Estimates, from a fitted model

For each compound: ML-estimated enthalpy of formation [eV/atom]; ML-estimated heat conductivity [W/m·K]; ML-estimated polycrystalline shear modulus [GPa]; ML-estimated atomic volume [Å³ per atom]; ML-estimated polycrystalline bulk modulus [GPa]
cubic Er5 Sb24 (I-43m, No. 217): -0.39 7.8 22.6 28.6 51
C1 Eu2 K2 O6: -2.68 3.22 32.4 15.08 74
O9 P2 Zn4: -2.26 3.22 29.2 12.51 73
Co1 Ga2 Mn1 O7 Tb1: -2.42 2.84 61 11.58 160
Pr3SbO6: -3.16 1.43 41.3 16.22 100
Al6 O12 W1: -3.14 5.4 111 9.68 200
Cr1 Eu1 Se4: -1.09 1.25 21.0 23.3 48
As1 Cu3 S3: -0.26 0.85 14.5 18.07 42